These calculated values have been blurred a little, so none is exact.

Within the approximate HSE06 approximation, the binding energy (positive if they attract) (between neutral defects) for S on O's site next to interstitial F in monoclinic HfO2 (P21/c) (remark: S_O–F_i can rearrange into a lower defect; the host may rearrange around F_i(0); F_i can rearrange into a lower defect) takes the value 1.61 eV.
For a defect pair of O-site F and O-site N (F_O–N_O) in monoclinic zirconium dioxide (No. 14), the binding energy (positive if they attract) (between neutral defects) at the approximate HSE06 level of theory is about 3.5 eV.
In approximate HSE06, the binding energy (positive if they attract) (between neutral defects) associated with a defect pair of Al-site Sc and a vacant N site (Sc_Al–Vac_N) in AlN (aluminum nitride) is 0.86 eV.
The table lists the approximate HSE06 binding energy (positive if they attract) (between neutral defects) for a defect pair of As-site S and As-site Se (S_As–Se_As) in GaAs (gallium arsenide) (remark: the host may rearrange around S_As–Se_As(0)) as about 0.1 eV.
With the approximate HSE06 functional, the binding energy (positive if they attract) (between neutral defects) for a defect pair of Zn-site Al and In-site Hf (Al_Zn–Hf_In) in InGaZnO₄ (IGZO) (No. 10, ordered arrangement of the alloy atoms) works out to about -0.10 eV.
Question: For a defect pair of Te on a lattice site and interstitial O (Te_Si–Oᵢ) in Si (silicon), what is the binding energy (positive if they attract) (between neutral defects) in approximate HSE06? Answer: 0.28 eV.
